Estimates for ideal, clean interfaces

| Compound | Method | Work per unit area to separate the interface into two free surfaces [J/m2] |
|---|---|---|
| Pd (110) [Fm3̄m]/TmTl (110) [Pm3̄m] interface | ML-predicted r2SCAN+rVV10 | 3.9 |